ML-r2SCAN+rVV10 predicts that amorphous Mg62Bi30B8 oxynitride with 17% N (remark: a learned potential made the glass) has a density of 5.33 g/cc.